Estimated by a model fitted to DFT

Within ML-estimated r²SCAN+rVV10, Fd3̄m NdPt₂(111) covered by Fm3̄m HfC(100) is found to have a work of interfacial separation of 2.5 J/m².

Within ML-estimated r²SCAN+rVV10, P4/nmm LaCuOSe(100) covered by I4/mmm In(101) (remark: this method failed a lab check: work of separation) is found to have a work of interfacial separation of 0.7 J/m².

Within ML-estimated r²SCAN+rVV10, Au(001) on SiO₂(111) (α-cristobalite type) (remark: this method failed a lab check: a work of adhesion's change between two substrates) is found to have a work of separation (WoS) of 0.7 J/m².

Within ML-estimated r²SCAN+rVV10, R3̄m PdCoO₂(0001) covered by P6₃/mmc Os(0001) is found to have a work of interfacial separation of 6 J/m².

Be(0001) on ZrO2(−111) (baddeleyite structure) was studied in ML-estimated r²SCAN+rVV10 (remark: this method failed a lab check: a work of adhesion's change between two substrates), where its work of separation (WoS) equals 1.2 J/m².

C2/c SnNb₂O₆(100) covered by P6₃mc BeO(112̄0) was studied in ML-estimated r²SCAN+rVV10, where its work of interfacial separation equals 0.2 J/m².

Within ML-estimated r²SCAN+rVV10, P4/nmm BaHI(001) covered by Fm3̄m KF(100) is found to have a work of interfacial separation of 0.1 J/m².

Within ML-estimated r²SCAN+rVV10, R3̄c Al₂O₃(0001) covered by Pnma CaSnO₃(010) is found to have a work of interfacial separation of 2.4 J/m².

P3̄1c Ti₃O(101̄1) covered by I4/mmm Hf₃Te₂(001) was studied in ML-estimated r²SCAN+rVV10, where its work of interfacial separation equals 1.6 J/m².

Cmc2₁ Y₃GaO₆(110) covered by Pnma BaI₂(101) was studied in ML-estimated r²SCAN+rVV10, where its work of interfacial separation equals 0.9 J/m².

Within ML-estimated r²SCAN+rVV10, TiN(001) on Al-terminated aluminium diboride-type AlB₂(0001) (remark: this method has passed no lab check, and failed one on pairs that react) is found to have a work of separation (WoS) of 1.6 J/m².

Pbcm CaNb₂O₄(010) covered by Pnnm FeAs₂(001) was studied in ML-estimated r²SCAN+rVV10, where its work of interfacial separation equals 1.4 J/m².

R3̄m PtCoO₂(0001) covered by Pnma PtGe(001) was studied in ML-estimated r²SCAN+rVV10, where its work of interfacial separation equals 4.2 J/m².

P4/mmm TiAlN₂(110) [rock salt (100)] covered by P4/mmm MnPt(110) was studied in ML-estimated r²SCAN+rVV10, where its work of interfacial separation equals 2 J/m².

Within ML-estimated r²SCAN+rVV10, P6₃/mmc PtSb(101̄0) covered by R3̄m Y₂C(101̄4) is found to have a work of interfacial separation of 2 J/m².

Within ML-estimated r²SCAN+rVV10, Fm3̄m ZrO₂(110) covered by Pm3̄n Nb₃Te(110) (remark: this method failed a lab check: work of separation) is found to have a work of interfacial separation of 2.4 J/m².

P4₂/mnm CrO₂(100) covered by P4/nmm ZrS(001) was studied in ML-estimated r²SCAN+rVV10, where its work of interfacial separation equals 1.9 J/m².

Within ML-estimated r²SCAN+rVV10, R3̄m RbHoS₂(0001) covered by F4̄3m AlP(111)B is found to have a work of interfacial separation of 0.3 J/m².

Within ML-estimated r²SCAN+rVV10, F4̄3m ZnS(110) covered by Fm3̄m Au(100) (remark: this method failed a lab check: work of separation) is found to have a work of interfacial separation of 0.9 J/m².

Within ML-estimated r²SCAN+rVV10, P6̄m2 NbN(101̄1) covered by Cmce Ga(001) is found to have a work of interfacial separation of 2.9 J/m².

Within ML-estimated r²SCAN+rVV10, I4/mmm Ba₂HfS₄(001) covered by Pnma TiSi(210) (remark: this method failed a lab check: work of separation) is found to have a work of interfacial separation of 1.2 J/m².

P4₂/mnm MoO₂(100) covered by Im3̄m Fe(110) was studied in ML-estimated r²SCAN+rVV10, where its work of interfacial separation equals 2.3 J/m².

Fm3̄m SnTe(111) covered by F4̄3m InSb(111)A was studied in ML-estimated r²SCAN+rVV10, where its work of interfacial separation equals 0.6 J/m².

Within ML-estimated r²SCAN+rVV10, P4̄3m Cu₃NbSe₄(110) covered by R3̄m Ba₃V₂O₈(011̄2) is found to have a work of interfacial separation of 0.9 J/m².

Within ML-estimated r²SCAN+rVV10, Cmcm ZrGe2(010) on Pm-3m YMg(100) is found to have a work of interfacial separation of 3.5 J/m².

Fm3̄m BaS(100) covered by C2/m Lu₂Si₂O₇(010) was studied in ML-estimated r²SCAN+rVV10, where its work of interfacial separation equals 1 J/m².

Within ML-estimated r²SCAN+rVV10, R3̄m TlErS₂(0001) covered by Pnma PtSi(100) (remark: this method failed a lab check: work of separation) is found to have a work of interfacial separation of 0.5 J/m².

P4/mmm TaRu(101) covered by R3̄m Bi(011̄2) was studied in ML-estimated r²SCAN+rVV10, where its work of interfacial separation equals 2.4 J/m².

Within ML-estimated r²SCAN+rVV10, P3̄c1 Mg₄Nb₂O₉(0001) covered by P6₃/mmc TaS₂(0001) (remark: this method failed a lab check: work of separation) is found to have a work of interfacial separation of 0.6 J/m².

Within ML-estimated r²SCAN+rVV10, Cmcm AgCuS(010) covered by Immm Rb₂PtS₂(011) is found to have a work of interfacial separation of 0.4 J/m².

Fm3̄m Ir(111) covered by P3̄m1 Sb₂Te(0001) was studied in ML-estimated r²SCAN+rVV10, where its work of interfacial separation equals 2.1 J/m².

Immm Nb₃B₄(001) covered by Pm3̄m Ba₃SnO(110) was studied in ML-estimated r²SCAN+rVV10, where its work of interfacial separation equals 1.4 J/m².